Estimates, from a fitted model

# ML-estimated forbidden gap [eV]; ML-estimated coefficient of thermal conductivity [W/(cm K)]; ML-estimated formation enthalpy [eV per atom]; ML-estimated linear coefficient of thermal expansion [×10⁻⁶ K⁻¹]; ML-estimated atomic volume [Å³ per atom]
RhSi3As3 | 1.24, 0.08, -0.37, 7.3, 18.23
Cs1.8Na0.2Sb | 0.56, 0.0038, -0.60, 35.5, 45.9
AsPPd0.95Be0.05 | 0.62, 0.073, -0.39, 9.2, 17.77
NaCuPSe3 | 1.96, 0.009, -0.51, 21.9, 23.3
Lu0.42Nd0.58VO4 | 3.56, 0.061, -3.14, 4.6, 13.80
SrCuSeO | 1.02, 0.020, -1.63, 16.2, 19.21
CeKLiS3 (Cmcm) | 2.19, 0.017, -1.86, 18.2, 25.3
Na0.9K0.1MgAs | 1.25, 0.027, -0.74, 22.4, 23.8
BaAl1.9Ga0.1Se4 | 3.93, 0.012, -1.54, 14.0, 28.5
Cu2CdGeS3.96Se0.04 (Pmn21) | 2.00, 0.020, -0.51, 9.4, 19.95
Ba3Ag6Ge3W2S16 | 2.02, 0.0045, -0.84, 11.6, 23.2
Eu0.5Sr0.5HCl | 2.45, 0.019, -1.85, 19.9, 19.81
ZnSiP0.45As1.55 | 1.85, 0.09, -0.29, 6.6, 20.8
NaLa2TaS6 | 1.61, 0.010, -1.85, 16.5, 23.1
AsHgLaSbAg | 0.17, 0.009, -0.65, 14.0, 25.3
GaAg9Se5.7S0.3 | 0.78, 0.0024, -0.23, 18.0, 21.7
Ti0.95Zn0.05O2 | 3.25, 0.053, -3.22, 7.4, 10.86
SrHo2IrO6 | 0.85, 0.025, -2.89, 8.4, 12.91
As1.95N0.05Te3 | 0.69, 0.009, -0.04, 18.2, 28.3
NaSn2BiS6 | 1.43, 0.0077, -0.60, 15.4, 23.5
K2In3CuTe6 | 1.23, 0.0066, -0.64, 22.2, 34.3
Hg4ZnGa1.96Al0.04Te8 | 0.82, 0.0075, -0.31, 8.3, 31.3
Ca2Gd2SiBr2O6 | 5.58, 0.016, -3.34, 11.0, 16.59
calcium disulfide | 2.66, 0.035, -1.64, 15.0, 21.5